Surrogate-model predictions

{"formula": "Ir(100) [Fm-3m] covered by MgCu2(100) [Fd-3m]", "xc": "estimated r2SCAN+rVV10", "separation work [J/m2]": 4.49}
{"formula": "Pd(001) on Mo2B(101)", "xc": "estimated r2SCAN+rVV10", "remark": "this method has passed no lab check, and failed one on pairs that react", "ideal work of separation (W_sep) [J/m2]": 4.82}
{"formula": "TiO2(101) [I4_1/amd] covered by Co2B(101) [I4/mcm]", "xc": "estimated r2SCAN+rVV10", "remark": "this method failed a lab check: work of separation", "separation work [J/m2]": 1.29}
{"formula": "NaI(100) [Fm-3m] covered by Ti5Al2C3(0001) [R-3m]", "xc": "estimated r2SCAN+rVV10", "remark": "this method failed a lab check: work of separation", "separation work [J/m2]": 0.8}
{"formula": "Pd(111) [Fm-3m] covered by Ni3C(10-14) [R-3c]", "xc": "estimated r2SCAN+rVV10", "separation work [J/m2]": 3.52}
{"formula": "InGaP2(112) [P-4m2] [zincblende (110)] covered by ScRh3(100) [Pm-3m]", "xc": "estimated r2SCAN+rVV10", "remark": "this method failed a lab check: work of separation", "separation work [J/m2]": 3.66}
{"formula": "Bi3Se4(0001) [R-3m] covered by TaSb2(20-1) [C2/m]", "xc": "estimated r2SCAN+rVV10", "separation work [J/m2]": 0.32}
{"formula": "P42/nmc ZrO2(001) on F-43m BeSe(110)", "xc": "estimated r2SCAN+rVV10", "separation work [J/m2]": 1.51}
{"formula": "Ba2OTe(001) [P4/nmm] covered by WC(11-20) [P-6m2]", "xc": "estimated r2SCAN+rVV10", "remark": "this method failed a lab check: work of separation", "separation work [J/m2]": 1.43}
{"formula": "SiO2(100) [I-42d] covered by HgIn(01-12) [R-3m]", "xc": "estimated r2SCAN+rVV10", "remark": "this method failed a lab check: work of separation", "separation work [J/m2]": 1.43}
{"formula": "WSi2(001) [I4/mmm] covered by V5Si3(100) [I4/mcm]", "xc": "estimated r2SCAN+rVV10", "separation work [J/m2]": 4.99}
{"formula": "Pna21 CdP2(100) on Pnma BeAl2O4(101)", "xc": "estimated r2SCAN+rVV10", "separation work [J/m2]": 1.05}
{"formula": "MnPt(101) [P4/mmm] covered by BaNbO3(100) [Pm-3m]", "xc": "estimated r2SCAN+rVV10", "separation work [J/m2]": 1.98}
{"formula": "TaNi2(110) [I4/mmm] covered by CuMnAs(001) [P4/nmm]", "xc": "estimated r2SCAN+rVV10", "separation work [J/m2]": 3.89}
{"formula": "Cu2HgSiTe4(001) [I-42m] covered by ZrIr3(100) [Pm-3m]", "xc": "estimated r2SCAN+rVV10", "remark": "this method failed a lab check: work of separation", "separation work [J/m2]": 2.64}
{"formula": "Cmcm NiB(111) on P-6m2 TaN(10-10)", "xc": "estimated r2SCAN+rVV10", "separation work [J/m2]": 2.06}
{"formula": "P4mm BaTiO3(110) on P4/nmm PrOBr(001)", "xc": "estimated r2SCAN+rVV10", "separation work [J/m2]": 0.52}
{"formula": "V3B4(110) [Immm] covered by YCo5(11-21) [P6/mmm]", "xc": "estimated r2SCAN+rVV10", "separation work [J/m2]": 4.34}
{"formula": "Pt6Si5(001) [P2_1/m] covered by PdSb2(110) [Pa-3]", "xc": "estimated r2SCAN+rVV10", "separation work [J/m2]": 2.38}
{"formula": "SiC(111)A [F-43m] covered by Cd(10-10) [P6_3/mmc]", "xc": "estimated r2SCAN+rVV10", "remark": "this method failed a lab check: work of separation", "separation work [J/m2]": 2.12}
{"formula": "Ta2N(11-2-1) [P-31m] covered by MoTe2(001) [P2_1/m]", "xc": "estimated r2SCAN+rVV10", "separation work [J/m2]": 1.3}
{"formula": "Co(100) [Fm-3m] covered by Ti5Se4(110) [I4/m]", "xc": "estimated r2SCAN+rVV10", "separation work [J/m2]": 2}
{"formula": "ZrO2(110) [Pca2_1] covered by HfO2(100) [P4_2/nmc]", "xc": "estimated r2SCAN+rVV10", "separation work [J/m2]": 3.89}
{"formula": "BaMg2P2(0001) [P-3m1] covered by Cu(110) [Fm-3m]", "xc": "estimated r2SCAN+rVV10", "remark": "this method failed a lab check: work of separation", "separation work [J/m2]": 1.71}
{"formula": "Lu2Ti2O7(110) [Fd-3m] covered by InP(110) [F-43m]", "xc": "estimated r2SCAN+rVV10", "separation work [J/m2]": 0.65}
{"formula": "Hf3AlN(001) [Cmcm] covered by V(100) [Im-3m]", "xc": "estimated r2SCAN+rVV10", "separation work [J/m2]": 3.74}
{"formula": "P63/mmc Mg(10-10) on C2/c SrAl4O7(110)", "xc": "estimated r2SCAN+rVV10", "remark": "this method failed a lab check: work of separation", "separation work [J/m2]": 1.32}
{"formula": "CaMg2N2(10-11) [P-3m1] covered by YSi(111) [Cmcm]", "xc": "estimated r2SCAN+rVV10", "remark": "this method failed a lab check: work of separation", "separation work [J/m2]": 0.93}
{"formula": "AgScO2(0001) [R-3m] covered by SrTiO3(110) [Pm-3m]", "xc": "estimated r2SCAN+rVV10", "separation work [J/m2]": 0.97}
{"formula": "TlInS2(10-12) [P6_3/mmc] covered by ZrGe2(021) [Cmcm]", "xc": "estimated r2SCAN+rVV10", "remark": "this method failed a lab check: work of separation", "separation work [J/m2]": 0.92}
{"formula": "SrO(100) [Fm-3m] covered by Ir4Si5(001) [P2_1/m]", "xc": "estimated r2SCAN+rVV10", "remark": "this method failed a lab check: work of separation", "separation work [J/m2]": 1.76}
{"formula": "BaS(100) [Fm-3m] covered by Bi12GeO20(100) [I23]", "xc": "estimated r2SCAN+rVV10", "separation work [J/m2]": 0.82}